Approximate values from a learned model for known or invented materials (not calculations):

With ML-r²SCAN with HSE06 band edges, we obtain for Ir/c-BN(001) (remark: this method failed a lab check) a φ_Bn of 3.5 eV.